Estimated by a model fitted to DFT

alpha-quartz SiO2 (space group P3221), single Mg atom replacing Si immediately neighbouring one O atom in an interstitial position | ML-estimated HSE06 (remark: shallow levels aren't counted) | transition level above valence band (+2/+1): 0.98 eV
wurtzite ZnO (space group P63mc), Be interstitial and an interstitial Cu atom on neighbouring sites | surrogate HSE06 (remark: shallow levels aren't counted) | +3/+1 ionization level above the VBM: 2.28 eV
monoclinic HfO2, Ta at a site normally held by Hf next to interstitial Cu | ML-HSE06 (remark: shallow levels aren't counted) | +1/0 thermodynamic level (from VBM): 4.68 eV
monoclinic ZrO2, complex of one As atom in place of a host Zr atom and Ba substituting for Zr at nearest-neighbour separation | surrogate HSE06 (remark: shallow levels aren't counted) | +2/+1 level relative to the VBM: 0.48 eV
rhombohedral LaAlO3 (space group R-3c), Na-on-La substitution in the first coordination shell of a single F atom replacing O | surrogate HSE06 (remark: shallow levels aren't counted) | E(+2/+1) − E_VBM: 0 eV
cubic BAs (space group F-43m), complex of Sr substituting for B and the V_B defect at nearest-neighbour separation | surrogate HSE06 (remark: shallow levels aren't counted) | location of ε(0/-1) above the valence band edge: 0.9 eV
4H-SiC, Ni atom at an interstitial site beside P replacing a C atom | ML-estimated HSE06 (remark: shallow levels aren't counted) | thermodynamic charge transition level (+2/+1) from the valence band: 0.53 eV
ceria (CeO2) (space group Fm-3m), nearest-neighbor pair of scandium substituting for cerium and phosphorus substituting for cerium | estimated HSE06 (remark: shallow levels aren't counted) | ε(+3/+2) − E_V: 0.56 eV